Machine-learning estimates, not calculations

ML-estimated r2SCAN+rVV10 predicts that MgAu (100) [Pm-3m] covered by Ta (111) [Im-3m] has an interface separation energy of 3.52 J m-2. ML-estimated r2SCAN+rVV10 predicts that ZnCN2 (110) [I-42d] covered by Zr2InN (0001) [P63/mmc] (remark: this method failed a lab check: work of separation) has an interface separation energy of 2.08 J m-2. ML-estimated r2SCAN+rVV10 predicts that Fddd TiSi2(111) on P63/mcm Sc5Si3(10-10) has an interface separation energy of 3.08 J m-2. ML-estimated r2SCAN+rVV10 predicts that CdF2 (111) [Fm-3m] covered by LaB6 (111) [Pm-3m] (remark: this method failed a lab check: work of separation) has an interface separation energy of 0.95 J m-2. ML-estimated r2SCAN+rVV10 predicts that DyNiSb (110) [F-43m] covered by AgInTe2 (110) [I-42d] has an interface separation energy of 1.35 J m-2. ML-estimated r2SCAN+rVV10 predicts that AlSb (110) [F-43m] covered by BeSe (110) [F-43m] has an interface separation energy of 0.19 J m-2. ML-estimated r2SCAN+rVV10 predicts that ThCl4 (101) [I41/amd] covered by CuBS2 (110) [I-42d] has an interface separation energy of 0.22 J m-2. ML-estimated r2SCAN+rVV10 gives Os (0001) [P63/mmc] covered by PtSe2 (0001) [P-3m1] an interface separation energy of 1.67 J m-2. ML-estimated r2SCAN+rVV10 predicts that YGe3 (001) [Cmcm] covered by TbAs (100) [Fm-3m] has an interface separation energy of 1.14 J m-2. ML-estimated r2SCAN+rVV10 gives Tl (0001)/Ta-terminated Ta2AlC (0001) (211 MAX type) (remark: this method has passed no lab check, and failed one on pairs that react) a work of interfacial separation per unit area of 2.17 J m-2. ML-estimated r2SCAN+rVV10 gives CoAl (110)/MgB2 (10−11) (aluminium diboride type) (remark: this method has passed no lab check, and failed one on pairs that react) a work of interfacial separation per unit area of 3.32 J m-2. ML-estimated r2SCAN+rVV10 gives FeAl6 (001) [Cmcm] covered by Ir (111) [Fm-3m] an interface separation energy of 5.22 J m-2. ML-estimated r2SCAN+rVV10 gives W (100) [Im-3m] covered by V3Sn (100) [Pm-3n] an interface separation energy of 5.66 J m-2. ML-estimated r2SCAN+rVV10 predicts that Gd3NbO7 (100) [Cmcm] covered by GaSb (110) [F-43m] has an interface separation energy of 0.95 J m-2. ML-estimated r2SCAN+rVV10 predicts that Pm-3m YZn(110) on R-3m BaSiF6(10-10) (remark: this method failed a lab check: work of separation) has an interface separation energy of 0.53 J m-2. ML-estimated r2SCAN+rVV10 predicts that NbO (100) [Pm-3m] covered by SrNbO3 (100) [Pnma] has an interface separation energy of 2.43 J m-2. ML-estimated r2SCAN+rVV10 gives Pm-3m MgAg(100) on Fm-3m YSe(100) an interface separation energy of 1.02 J m-2. ML-estimated r2SCAN+rVV10 gives Fm-3m TiC(100) on Pm-3m CsHgF3(100) (remark: this method failed a lab check: work of separation) an interface separation energy of 1.27 J m-2. ML-estimated r2SCAN+rVV10 predicts that Sr3SiO (100) [Pnma] covered by TmMg (110) [Pm-3m] (remark: this method failed a lab check: work of separation) has an interface separation energy of 1.14 J m-2. ML-estimated r2SCAN+rVV10 gives Na (110)/V2C (110) (ζ-Fe2N type) (remark: this method has passed no lab check, and failed one on pairs that react) a work of interfacial separation per unit area of 1.26 J m-2. ML-estimated r2SCAN+rVV10 gives CrB4 (101) [Pnnm] covered by PaIr3 (100) [Pm-3m] an interface separation energy of 4.23 J m-2. ML-estimated r2SCAN+rVV10 predicts that AlN (10-10) [P63mc] covered by GdVO4 (110) [I41/amd] has an interface separation energy of 1.3 J m-2. ML-estimated r2SCAN+rVV10 predicts that BaHBr (001) [P4/nmm] covered by BaZnOS (110) [Cmcm] has an interface separation energy of 0.65 J m-2. ML-estimated r2SCAN+rVV10 predicts that Cu (001)/YTaO4 (−111) (M′-fergusonite type) (remark: this method failed a lab check: a work of adhesion's change between two substrates) has a work of interfacial separation per unit area of 0.88 J m-2.